Machine-learning estimates for possibly hypothetical materials (not calculations)

At the ML-r2SCAN and r2SCAN+rVV10 level, Cs3 Rb9 S4 Ta3 Te12 V1 [P-1, triclinic] shows a high-frequency dielectric constant of 4.49. At the ML-r2SCAN level, Cu3 K1 O4 [Cmmm, orthorhombic] shows a bulk modulus of 63 GPa. According to ML-HSE06, Ca1 O48 Pb15 Ti16 [Imm2, orthorhombic] has an estimated band-gap energy of 3.06 eV. At the ML-DD-r2SCANH with spin-orbit coupling level, Hg1 Rb4 S8 Sn2 Zn1 [P1, triclinic] shows an estimated band-gap energy of 3.93 eV. According to ML-r2SCAN, Ba1 In8 Mg8 Y1 [P-3m1, trigonal] has an estimated band-gap energy of 0.00 eV. According to ML-HSE06, the (210) face of O5 Pt1 Y2 [Pnma, orthorhombic] (from the bulk band edges) has a VBM depth below vacuum of 6.35 eV. At the ML-HSE06 level, amorphous Sr49Sc43Si8 oxide (remark: a learned potential made the glass) shows an estimated band gap including tail states of 4.63 eV. According to ML-r2SCAN, a V(Pt) (q = 0) center in In2 Pt9 W1 [Fm-3m, cubic] (Pt-rich conditions) has a ΔE_f of 0.78 eV. At the ML-r2SCAN+rVV10 with HSE06 band edges level, a film of Pt3Sn(111) on spinel-type MgAl2O4(001) shows an electron barrier height of 3.86 eV. At the ML-HSE06 + spin-orbit coupling level, the GaAsSb (31.25% Sb)/In0.625Ga0.375As0.875P0.125 interface grown on Ge(110) (remark: this method failed a lab check) shows a conduction-band edge of In0.625Ga0.375As0.875P0.125 above that of GaAs0.6875Sb0.3125 of -0.42 eV. At the ML-r2SCAN+rVV10 level, amorphous SiN0.176 (density 2.432 g/cm³) (remark: a learned potential made the glass) shows an energy of formation of 0.00 eV per atom. According to ML-r2SCAN+rVV10 with HSE06 band edges, Ag3AsSe3(11-20)/Cu2ZnGeSe4(001) has a valence-band edge of Ag3AsSe3 above that of Cu2ZnGeSe4 of 0.20 eV. According to ML-r2SCAN, the (010) face of Cr1 F8 Mg1 N1 [Pbca, orthorhombic] has a VBM depth below vacuum of 8.87 eV. According to ML-r2SCAN, Cd1 O32 Te8 Zn7 [C2, monoclinic] has a m_h of 6.0 m₀. According to ML-r2SCAN+D3, amorphous Ge-Se-Te (27 at.% Se and 22 at.% Te, balance Ge) (remark: a learned potential made the glass) has a ΔE_f of -0.03 eV per atom. At the ML-r2SCAN level, the (11-20) face of C1 In1 [P-3m1, trigonal] shows a WF of 4.02 eV. At the ML-r2SCAN+rVV10 with HSE06 band edges level, Cu2CdSnS4(001)/BaTe(100) shows a valence-band edge of Cu2CdSnS4 above that of BaTe of -0.26 eV. According to ML-r2SCAN, amorphous titanium magnesium germanium oxide (Ti0.41Mg0.32Ge0.27O1.68) (remark: a learned potential made the glass) has a zero-frequency dielectric constant of 15.0. At the ML-r2SCAN+rVV10 level, the (201) surface of Li2Al2GeSe6 [Cc] shows a surface energy of 0.52 J/m^2. According to ML-r2SCAN with HSE06 band edges, a Cl(O) center in calcium metavanadate (CaV2O6) [C2/m, monoclinic] (remark: further charges may be stable) has an acceptor level (0/−1) above E_v of 4.45 eV. At the ML-r2SCAN+rVV10 with HSE06 band edges level, a NbAs2(001)/Cu2HgSiTe4(110) stack, coincidence cell 3 (remark: this method failed a lab check) shows an electron barrier height of 0.38 eV. According to ML-r2SCAN, the (10-11) face of H2 In1 Rh1 Sr1 [P6_3/mmc, hexagonal] has a WF of 3.20 eV. At the ML-r2SCAN+rVV10 with HSE06 band edges level, BaNiO3(11-20)/K2PtS2(001) shows a valence-band edge of BaNiO3 above that of K2PtS2 of -2.36 eV. At the ML-r2SCAN+rVV10 level, Ga in dilute solid solution in elemental antimony (Sb) [R-3m, rhombohedral] shows a heat of solution ΔH_sol from the pure element of 0.24 eV.